Estimates for ideal, clean interfaces

Compound; Functional; Work of separation [J/m²]
cubic VH₂ (111) covered by delafossite PtCoO₂ (0001); ML-r²SCAN+rVV10; 4.5